Surrogate-model predictions

## film of tantalum nitride (11-20) (P-62m) on zirconia(110) (P2_1/c)
ML-r2SCAN+rVV10 results
remark: this method failed a lab check: work of separation
W_sep: 1.04 J/m2